Surrogate-model predictions for real and hypothetical materials (not first-principles results):

InTiO3 [P-31m] by ML-DFT (r2SCAN) → zero-point energy (ZPE) 66 meV per atom
La3In5Sn10Rh18 [R3m] by ML-DFT (r2SCAN) → zero-point energy (ZPE) 25 meV per atom
GdSeI [Pnma] by ML-r2SCAN+rVV10 → zero-point energy (ZPE) 20 meV per atom
Ag4P2Se7 [C2/m] by ML-DFT (r2SCAN) → zero-point energy (ZPE) 28 meV per atom
Mn3Sb4O6F6 [R3] by ML-r2SCAN+U → zero-point energy (ZPE) 50 meV per atom
In2CoCu12P7 [P-3m1] by ML-DFT (r2SCAN) → zero-point energy (ZPE) 34 meV per atom
ScBi2O4Cl [P4/mmm] by ML-DFT (r2SCAN) → zero-point energy (ZPE) 52 meV per atom
Os2SeS3 [P-6m2] by ML-r2SCAN+rVV10 → zero-point energy (ZPE) 51 meV per atom